{"formula": "melt-quenched amorphous V₀.₁₃Sb₀.₀₉Se₀.₁₉S₀.₅₉", "xc": "ML-r2SCAN+D3", "remark": "a learned potential made the glass", "estimated energy gap excluding band tails [eV]": 1.3}
{"formula": "indium mononitride", "sg": "P6₃mc", "case": "(101̄0)-oriented surface", "xc": "ML-r²SCAN", "VBM depth below vacuum [eV]": 5.2}
{"formula": "melt-quenched amorphous Si₀.₆₇Te₀.₀₇S₀.₂₆", "xc": "ML-HSE06", "remark": "a learned potential made the glass", "estimated energy gap excluding band tails [eV]": 2.1}
{"formula": "Ta₅Sn", "sg": "C2/m", "case": "(201)-oriented surface", "xc": "ML-r²SCAN", "E_vac − E_F [eV]": 4.1}